These calculated values have been blurred a little, so none is exact

* monoclinic HfO2, Ta_Hf-S_O complex: approximate DFT-HSE06 (remark: a level of S_O–Ta_Hf may be missing) E_b (positive if bound) for S_O^0 + Ta_Hf^0 -> (S_O–Ta_Hf)^0 0.48 eV
* corundum (Al2O3), V_O-La_Al complex: approximate DFT-HSE06 E_b (positive if bound) for La_Al^0 + V_O^- -> (La_Al–V_O)^- 2.52 eV
* 4H-SiC (P63mc), Cl on C's site next to P on Si's site: approximate DFT-HSE06 (remark: Cl_C–P_Si(+4) may not be converged) E_b (positive if bound) for Cl_C^3+ + P_Si^+ -> (Cl_C–P_Si)^4+ -2.25 eV